According to ML-r2SCAN, SrBa2LaPd4 (P21/m) has a bulk modulus of 38 GPa.
At the ML-PBEsol level, tetragonal Sr₄TiPb(CN₂)₂N₄ (#82) shows a bulk modulus of 70 GPa.